Surrogate-model predictions

## HfSiO4 (I41/amd), As on Hf's site next to La on Hf's site
surrogate HSE06 results
binding energy Eb for neutral defects (energy cost of separating the pair): 3.98 eV